Er5Si3 on ZnSe(001)
functional: ML-r2SCAN with HSE06 band edges
remark: this method failed a lab check; 4f levels left out
n-type Schottky barrier: 0.44 eV

Ni₂P/Ge(111) Schottky contact
functional: ML-r2SCAN with HSE06 band edges
remark: this method failed a lab check
n-type Schottky barrier: 0.63 eV

Ta2C on β-Ga2O3(100)
functional: ML-r2SCAN with HSE06 band edges
remark: this method failed a lab check
n-type Schottky barrier: 0.23 eV

Nb3Pt on diamond(001)
functional: ML-r2SCAN with HSE06 band edges
remark: this method failed a lab check
n-type Schottky barrier: 3.88 eV